- orthorhombic Zr3ScSb8Au4 (P2_12_12_1, no. 19): ML-r2SCAN meta-GGA cohesive energy 3.98 eV/atom
- hexagonal Na4O3 (P6_3mc, no. 186): ML-r2SCAN meta-GGA cohesive energy 3.05 eV/atom
- orthorhombic AlBa3As4 (Immm, no. 71): ML-r2SCAN+rVV10 cohesive energy 3.93 eV/atom
- rhombohedral Ga2Zn3S6 (R3, no. 146): ML-r2SCAN meta-GGA cohesive energy 3.43 eV/atom
- cubic Ga4Ni8ScTa3 (Pm-3m, no. 221): ML-r2SCAN meta-GGA cohesive energy 5.20 eV/atom
- triclinic CuSr24O47 (P1, no. 1): ML-r2SCAN meta-GGA cohesive energy 4.57 eV/atom
- Rb2CaH2Cl2 (I4/mmm): ML-r2SCAN+rVV10 cohesive energy 3.08 eV/atom
- monoclinic AlZn2LiS4 (Pc, no. 7): ML-r2SCAN meta-GGA cohesive energy 3.71 eV/atom
- monoclinic S2AgTe3 (Cc, no. 9): ML-r2SCAN+rVV10 cohesive energy 2.73 eV/atom
- orthorhombic VBO4 (Pbcn, no. 60): ML-r2SCAN meta-GGA cohesive energy 6.17 eV/atom
- tetragonal PdSnMn (P4/nmm, no. 129): ML-r2SCAN meta-GGA cohesive energy 3.84 eV/atom
- monoclinic RhTl2NaCl8 (P2/m, no. 10): ML-r2SCAN+rVV10 cohesive energy 2.95 eV/atom
- triclinic GaIn5Sc6 (P-1, no. 2): ML-r2SCAN meta-GGA cohesive energy 3.78 eV/atom
- monoclinic Al2NaRbTe4 (C2/c, no. 15): ML-r2SCAN+rVV10 cohesive energy 3.30 eV/atom
- rhombohedral Sn3Se2 (R-3m, no. 166): ML-r2SCAN+rVV10 cohesive energy 3.45 eV/atom
- hexagonal RhB2 (P6/mmm, no. 191): ML-r2SCAN+rVV10 cohesive energy 6.18 eV/atom
- hexagonal Bi2CrHf6 (P-62m, no. 189): ML-r2SCAN meta-GGA cohesive energy 5.24 eV/atom
- HGaS2 (Cmme): ML-r2SCAN+rVV10 cohesive energy 3.38 eV/atom
- triclinic C7H10FN3O3S (P-1, no. 2): ML-r2SCAN+rVV10 cohesive energy 4.60 eV/atom
- Ba2RuO6 (Cm): ML-r2SCAN meta-GGA cohesive energy 4.92 eV/atom
- conichalcite (CaCuAsO5H): ML-r2SCAN meta-GGA cohesive energy 4.59 eV/atom
- trigonal BiLiKCs (P-3m1, no. 164): ML-r2SCAN+rVV10 cohesive energy 2.03 eV/atom
- tetragonal Pt3Pd2IrZn12Sc3 (P4/mmm, no. 123): ML-r2SCAN meta-GGA cohesive energy 3.52 eV/atom
- Ra4PdSe3Br2 (P21/c): ML-r2SCAN meta-GGA cohesive energy 4.05 eV/atom
- rhombohedral Sn2Ag2La5PS5 (R-3, no. 148): ML-r2SCAN+rVV10 cohesive energy 5.28 eV/atom
- monoclinic Pd3MgSc (C2/m, no. 12): ML-r2SCAN meta-GGA cohesive energy 4.39 eV/atom
- tetragonal Pd3SnCa3 (P4/mmm, no. 123): ML-r2SCAN meta-GGA cohesive energy 3.82 eV/atom
- monoclinic Sn7Ti6O26 (P2_1, no. 4): ML-r2SCAN meta-GGA cohesive energy 5.71 eV/atom
- orthorhombic Cu3RhCr4 (Pmma, no. 51): ML-r2SCAN meta-GGA cohesive energy 3.88 eV/atom
- Sc7O3Cl4 (R3): ML-r2SCAN meta-GGA cohesive energy 5.26 eV/atom
- orthorhombic In2Si6SnAu4 (Pnma, no. 62): ML-r2SCAN meta-GGA cohesive energy 3.86 eV/atom
- tetragonal Ni2TiSrSi2 (I-42d, no. 122): ML-r2SCAN meta-GGA cohesive energy 4.75 eV/atom